Machine-learning estimates, not calculations

Within ML-r²SCAN, interstitial K diffusion in rutile SnO2 (+1 charge state) is found to have a migration barrier of 0.38 eV.
Within ML-predicted r²SCAN, interstitial Au diffusion in zinc blende InP (-1 charge state) is found to have a migration barrier of 0.83 eV.
Within ML-estimated r²SCAN, interstitial Pd diffusion in fluorite-type CaF2 (+2 charge state) is found to have a migration barrier of 2.09 eV.
Within ML-predicted r²SCAN, interstitial Ca diffusion in rhombohedral LiTaO3 (+2 charge state) is found to have a migration barrier of 2.06 eV.
Within ML-r²SCAN, interstitial C diffusion in zinc blende ZnSe (+2 charge state) is found to have a migration barrier of 0.89 eV.
Within ML-predicted r²SCAN, interstitial S diffusion in tetragonal ZrO2 (+2 charge state) is found to have a migration barrier of 1.36 eV.
Within ML-predicted r²SCAN, interstitial Co diffusion in 4H-SiC (neutral) is found to have a migration barrier of 1.45 eV.
Within estimated HSE, W migration by the interstitial mechanism in Si (space group Fd-3m) (diamond-cubic, charge 0) is found to have a migration barrier of 2.09 eV.
Within estimated r²SCAN, interstitial Ni diffusion in anatase TiO2 (+3 charge state) is found to have a migration barrier of 0.82 eV.
Diffusion of the Se_O-Vac_O complex in wurtzite BeO (+2 charge state) was studied in ML-predicted HSE, where its migration barrier equals 3.57 eV.
Within ML-predicted r²SCAN, interstitial Au diffusion in zinc blende GaSb (+1 charge state) is found to have a migration barrier of 0.35 eV.
Within ML-estimated HSE, interstitial Br diffusion in wurtzite ZnO (+3 charge state) is found to have a migration barrier of 1.05 eV.
Within ML-estimated HSE, diffusion of the F_Ge-Vac_Ge complex in diamond-cubic Ge (neutral) is found to have a migration barrier of 1.54 eV.
Within estimated HSE, interstitial Mo diffusion in wurtzite GaN (+4 charge state) is found to have a migration barrier of 1.8 eV.
Interstitial Co diffusion in hexagonal BN (-1 charge state) was studied in ML-HSE, where its migration barrier equals 0.23 eV.
Within ML-predicted r²SCAN, diffusion of the Ga_Si-Vac_Si complex in orthorhombic NiSi is found to have a migration barrier of 1.62 eV.
Cu migration by the interstitial mechanism in Sc2O3 (space group Ia-3) (bixbyite, charge +1) was studied in ML-r²SCAN, where its migration barrier equals 0.78 eV.
Within ML-estimated r²SCAN, interstitial I diffusion in zinc blende GaAs (+1 charge state) is found to have a migration barrier of 1.15 eV.
Interstitial Ta diffusion in zinc blende AlAs (+2 charge state) was studied in estimated r²SCAN, where its migration barrier equals 1.98 eV.
Within ML-r²SCAN, interstitial La diffusion in tetragonal SnO (+3 charge state) is found to have a migration barrier of 1.07 eV.
Within ML-r²SCAN, diffusion of the Ge_Ir-Vac_Ir complex in fcc Ir is found to have a migration barrier of 2.14 eV.
Interstitial Ru diffusion in θ-Al2O3 (+2 charge state) was studied in ML-estimated r²SCAN, where its migration barrier equals 1.35 eV.
Diffusion of the W_Ru-Vac_Ru complex in hcp Ru was studied in surrogate r²SCAN, where its migration barrier equals 2.45 eV.
Within ML-predicted r²SCAN, interstitial Ta diffusion in zircon-type ZrSiO4 (+2 charge state) is found to have a migration barrier of 0.52 eV.
Within ML-estimated r²SCAN, diffusion of the Nb_C-Vac_C complex in rock salt TiC is found to have a migration barrier of 5.22 eV.
Sn migration by the interstitial mechanism in La2O3 (space group P-3m1) (hexagonal, charge +2) was studied in ML-HSE, where its migration barrier equals 1.1 eV.
Ru migration by the interstitial mechanism in Y3Al5O12 (space group Ia-3d) (garnet, charge +3) was studied in ML-r²SCAN, where its migration barrier equals 1.31 eV.
Interstitial Ge diffusion in zinc blende CdTe (+2 charge state) was studied in estimated HSE, where its migration barrier equals 0.85 eV.
Interstitial Zr diffusion in cuprite Cu2O (+2 charge state) was studied in ML-estimated r²SCAN, where its migration barrier equals 0.82 eV.
Within ML-estimated HSE, interstitial Cr diffusion in β-Ga2O3 (+4 charge state) is found to have a migration barrier of 1.16 eV.
Interstitial Te diffusion in zinc blende BAs (+2 charge state) was studied in estimated r²SCAN, where its migration barrier equals 2.34 eV.
Interstitial Ca diffusion in rutile GeO2 (+2 charge state) was studied in estimated r²SCAN, where its migration barrier equals 0.43 eV.